Surrogate-model predictions for known or invented materials:

[ML-r²SCAN+rVV10] BiAu₂BaSb [No. 11]: √⟨v_F²⟩ = 7.1 ×10⁵ m/s
[ML-r²SCAN+rVV10] RhCo₃Se₈ [No. 12]: √⟨v_F²⟩ = 4.0 ×10⁵ m/s